compound & symmetry & method & K$_0$ [GPa] \\
\hline
Zr$_4$Mo$_2$N & I4/mmm & ML-r2SCAN+rVV10 & 163 \\